ML-r²SCAN predicts that a CoSc/a-Al2O3 stack (remark: a learned potential made the glass) has a rigid work of separation of 3.27 J/m².
ML-r²SCAN gives Ba3SrMg9W2O19 (F-43m, no. 216) a mh of 3.4 m₀.